A fitted model's guesses (not calculations)

rhombohedral RbBa4Mo3O [R-3m, no. 166] by ML-r²SCAN → bulk elastic modulus 16.9 GPa
Sc8WN10 [C2/m] by ML-r²SCAN → shear modulus G 153 GPa
trigonal Ba2GaNbO6 [P-3m1, no. 164] by ML-r²SCAN → average electron effective mass 1.40 m0
Ag2CdSiO4 [I-4] by ML-HSE06 with spin-orbit coupling where it matters → average electron effective mass 0.33 m0
rhombohedral CuZn2AlS4 [R-3, no. 148] by ML-HSE → estimated bandgap energy 3.02 eV
Rh2Si contact to CdZnTe2 (001) by ML-r²SCAN → γ_int 1.15 J m-2
tetragonal Mg2Co2Ge [P4/mbm, no. 127], (201) surface plane by ML-RPBE → Ead of H using RPBE -0.55 eV
Ta2Se (001) [P4/nmm]/AgAuF4 (101) [I4/mcm] stack by ML-r²SCAN+rVV10 with HSE06 band edges (remark: this method failed a lab check) → φBn 0.66 eV
monolayer PtS2 on Os(10-10) by ML-r²SCAN+rVV10 with HSE06 band edges (remark: this method failed a lab check) → φBn 1.52 eV
HgBeTe2 [I-42d] by ML-r²SCAN → average LTC at 300 K excluding isotope scattering, from r2SCAN Boltzmann transport calculations 1.70 W/(m·K)
C22H28N4O6 [P-1] by ML-r²SCAN+rVV10 → shear modulus G 5.9 GPa
monoclinic Zr2SiO6 [C2/c, no. 15], at 300 K by ML-r²SCAN → lattice thermal conductivity without isotope scattering 5.9 W/(m·K)
monoclinic BaSnO3 [C2/c, no. 15], (001) surface plane, from the bulk band edges by ML-HSE → ionisation energy 6.76 eV
TaO2 (100) [P4_2/mnm]/GeTe (110) [Fm-3m] by ML-r²SCAN+rVV10 (remark: this method failed a lab check) → interface separation energy 0.54 J m-2
orthorhombic V3O4 [Fmmm, no. 69] by ML-r²SCAN+U (remark: without LO-TO splitting) → ω_max(Γ) 614 cm-1
triclinic Zn4GeAs2Te3 [P1, no. 1] by ML-r²SCAN → bulk elastic modulus 55 GPa
orthorhombic BaSrSn [Pnma, no. 62], at 300 K by ML-r²SCAN → lattice thermal conductivity without isotope scattering 1.10 W/(m·K)
Bi3ScS6 [R-3], (10-11) surface by ML-r²SCAN → surface energy γ 0.34 J m-2
GdBiMo2O8F2 [P21/c], Zr on Gd's site by ML-r²SCAN with HSE06 band edges (remark: further charges may be stable) → (+/0) CTL above the VBM 3.40 eV
PdBi2/monolayer MoSe2 junction by ML-r²SCAN+rVV10 with HSE06 band edges (remark: this method failed a lab check) → φBn 0.39 eV
GdB6 contact to GaSb (110) by ML-r²SCAN → γ_int 0.93 J m-2
K2Rb2Cu3Au3 [P4/nmm], (111) surface by ML-r²SCAN → surface energy γ 0.28 J m-2
triclinic K3Na3C2S6BrCl [P-1, no. 2] by an ML model of an optimally tuned hybrid → estimated bandgap energy 5.34 eV
Ti3Ir contact to Si (110), with B segregated at the interface by ML-r²SCAN with HSE06 band edges (remark: this method failed a lab check) → φBn 0.36 eV
tetragonal HgZnSi2P4 [I-4, no. 82] by ML-HSEsol → ε(0) 12.2
CsTe3ClF12 [P-1] by ML-r²SCAN → ε(0) 8.8
tetragonal Rb2La2Ta2O9 [P4/mmm, no. 123] by ML-r²SCAN → E_form -3.16 eV per atom
Cmcm V2B3(111) on P4/mmm TiAlN2(001) [rock salt (100)], fit 4 by ML-r²SCAN+rVV10 (remark: this method failed a lab check) → interface separation energy 3.23 J m-2
tetragonal Ta6Mo5Hg2 [I4/mmm, no. 139], (001) surface plane by ML-r²SCAN → work function Φ 4.30 eV
rhombohedral Hf3InO2N2 [R-3m, no. 166], (01-15) surface plane by ML-r²SCAN → surface energy γ 1.06 J m-2
monoclinic Nd2Ir2Cu [C2/m, no. 12] by ML-r²SCAN, quasi-harmonic to first order → mean linear thermal expansion coefficient at 300 K from r2SCAN 9.9 ppm/K
InSb3O6 [P21], (10-2) surface, from the bulk band edges by ML-HSE → ionisation energy 6.17 eV